Neural-network predictions for real and hypothetical materials (not first-principles results):

Q: What does ML-r2SCAN+rVV10 give for the face-centered cubic Ag (100)/monoclinic SrSiO3 (11-1) interface?
A: The potential step due to the interface dipole is 0.63 eV.

Task: estimate the ML-r2SCAN+rVV10 result for the cubic CoSi2 (111)/hexagonal Li3As (10-11) interface.
Answer: potential step due to the interface dipole 2.68 eV

Q: What does ML-r2SCAN+rVV10 give for the fluorite-type PtIn2 (111)/pyrochlore Ca2Ta2O7 (100) interface?
A: The potential step due to the interface dipole is -0.29 eV.

Task: estimate the ML-r2SCAN+rVV10 result for the hexagonal Ti2InN (0001)/chalcopyrite CuAlTe2 (110) interface.
Answer: potential step due to the interface dipole 0.62 eV